ML estimates for materials that may not exist.

With ML-r²SCAN, we obtain for CoInAl2 in Cmcm an unscreened plasma frequency of 3.7 eV. Calculations on a-Fe–Co–B (67 at.% Fe, 9 at.% Co and 24 at.% B) with ML-r²SCAN (remark: a learned potential made the glass) yield a mass density of 7.4 g/cm^3. Calculations on melt-quenched amorphous Ti0.68B0.32Ox with ML-r2SCAN+rVV10 (remark: a learned potential made the glass) yield a per-atom formation energy of -3.0 eV per atom. Calculations on Sn2AsO4F in P-42_1m, no. 113 with ML-r2SCAN+rVV10 yield an estimated bandgap energy of 2.9 eV. Calculations on P-3m1 Ba5Ta4O15 (0001) covered by I4/mmm SrGa4 (101) with ML-r2SCAN+rVV10 (remark: this method failed a lab check) yield a work of separation W_sep of 1.0 J/m^2. With ML-HSE, we obtain for a (20-21)-oriented AlRaH5 surface in P3m1, no. 156 (from the bulk band edges) an ionization potential (IP) of 5.5 eV. With ML-r2SCAN+rVV10, we obtain for BiTeAt in P3m1, no. 156 a CBM effective mass of 0.21 m_0. Calculations on a (101)-oriented Al2Ni2Ba surface in P4/nmm, no. 129 with ML-r2SCAN+rVV10 yield a work function of 2.4 eV. Calculations on W2ScN5 in P-1, no. 2 with ML-r²SCAN yield a shear modulus G of 72 GPa. With an ML model of a learned potential, we obtain for melt-quenched amorphous Si–Sb–Te–Se (8 at.% Si, 34 at.% Sb, 36 at.% Te and 22 at.% Se) a mass density of 5.2 g/cm^3. Calculations on a (10-1)-oriented ZrLi3O4 surface in P2/c, no. 13 with ML-r²SCAN yield an ionization potential (IP) of 5.9 eV. Calculations on a (10-10)-oriented Pt6Ba2Ge3 surface in P-62m, no. 189 with ML-RPBE yield a DFT-RPBE adsorption energy E_ads of N of 0.9 eV. With ML-r2SCAN+rVV10 with HSE06 band edges, we obtain for R-3m cadmium chloride (0001) with an I4_1md tantalum arsenide (103) overlayer (remark: this method failed a lab check) a Schottky barrier height for electrons of 0.9 eV. Calculations on the aluminum (001)/hafnium carbide (001) interface with ML-r2SCAN+rVV10 (remark: this method failed a lab check) yield a work of separation W_sep of 2.1 J/m^2. Calculations on C7H10O6 in P2_1, no. 4 with ML-r2SCAN+rVV10 yield an effective mass of holes of 9 m_0. Calculations on Ir4Sr5Si4 in I4/m, no. 87 with ML-r²SCAN yield a shear modulus G of 32 GPa. Calculations on C14H12Ag2N2O4 in C2/c with ML-HSE yield an estimated bandgap energy of 3.5 eV. Calculations on I-42d silica (001) covered by I-42m copper cadmium tin sulfide (001) with ML-r2SCAN+rVV10 (remark: this method failed a lab check) yield a work of separation W_sep of 1.0 J/m^2. Calculations on TiV21GeO42 in I4/m with ML-r2SCAN+U+rVV10 yield an estimated bandgap energy of 0.1 eV. With ML-r2SCAN+rVV10, we obtain for a (201)-oriented Y5N4Cl surface in C2/m, no. 12 a work function of 2.5 eV. Calculations on a (021)-oriented Y3Cu2CsTe6 surface in C2, no. 5 (from the bulk band edges) with ML-HSE yield an ionization potential (IP) of 4.7 eV. With ML-HSE06 + spin-orbit coupling, we obtain for In0.0625Ga0.9375As/In0.5Ga0.5P on GaAs(001) (remark: this method failed a lab check) a valence band offset (In0.0625Ga0.9375As relative to In0.5Ga0.5P) of 0.5 eV. Calculations on P4/nmm BaZrN2 (001) covered by Fm-3m iridium (111) with ML-r2SCAN+rVV10 (remark: this method failed a lab check) yield a work of separation W_sep of 1.3 J/m^2. Calculations on Cs2InGaF6 in R-3m (at 300 K) with ML-r²SCAN yield a phonon thermal conductivity of the isotopically pure crystal of 0.6 W/(m K). With ML-r²SCAN, we obtain for melt-quenched amorphous Si-Sc-Al-O-N (cation ratio Si:Sc:Al = 84:10:6, N/(N+O) = 0.12) (remark: a learned potential made the glass) a ΔE_form of -2.7 eV per atom. Calculations on Mg3YCaLiAs4 in Pc, no. 7 with ML-HSE yield an estimated bandgap energy of 1.4 eV. Calculations on Al3Cd in contact with amorphous hafnium oxide, with 2 O/nm² at the interface with ML-r²SCAN (remark: a learned potential made the glass; this method failed a lab check) yield an effective work function of 3.5 eV. Calculations on a (001)-oriented Sn2NH2F3 surface in Pmmn, no. 59 with ML-r²SCAN yield an ionization potential (IP) of 5.5 eV. Calculations on the (110) surface of Fe2NiSi in F-43m with ML-r²SCAN yield a work function of 4.8 eV. With ML-r2SCAN+U, we obtain for K2Sr2S3O12 in P2_13, no. 198 a CBM effective mass of 0.5 m_0. With ML-r²SCAN, we obtain for ZnSi2O6 in P4_2/mnm, no. 136 a shear modulus G of 141 GPa. With ML-r2SCAN and r2SCAN+rVV10, we obtain for Sn6Zn3Sr2BaSe18 in P2_1, no. 4 a high-frequency dielectric constant of 6.7.